orthorhombic MgIr₂Se₅ (Pbcn), Ir-site vanadium, defect formation energy minimized over growth conditions
functional: ML-r²SCAN with HSE06 band edges
remark: further charges may be stable
formation energy with Fermi level in mid gap: 0.66 eV

monoclinic BrCuMgSiSe₄ (Pc), neutral Cu-site vacancy, Cu-rich regime
functional: ML-r2SCAN meta-GGA
formation energy: 0.93 eV

Cs4Ba4SrBeO8 (P-1)
functional: ML-r²SCAN+rVV10
shear modulus: 13.9 GPa

monoclinic USm₂Nb₂ (C2/c), (112̄) slab
functional: ML-r2SCAN meta-GGA
work function: 3.46 eV